Surrogate-model predictions

crystal & case & method & remark & energy of the -2/-3 transition above the valence band top [eV] \\
\hline
rutile (TiO2) & Ca on Ti's site next to interstitial N & ML-HSE06 & shallow levels aren't counted & 2.21 \\